Estimated by a model fitted to DFT

TiO2, F interstitial [-1], anatase by ML-predicted r2SCAN -> energy barrier for diffusion (excluding formation) 0.61 eV
HfO2 [Pca21], C_Hf-V_Hf pair with charge -4, polar orthorhombic by ML-predicted r2SCAN -> migration barrier 2.05 eV
4H-SiC, boron at a carbon site next to nickel replacing a silicon atom by surrogate HSE06 -> complex binding energy, B_C(0) + Ni_Si(0) → B_C–Ni_Si(0) 1.46 eV
InP [F-43m], N migration by the interstitial mechanism, zinc-blende, charge -1 by ML-predicted r2SCAN -> activation energy for migration 1.56 eV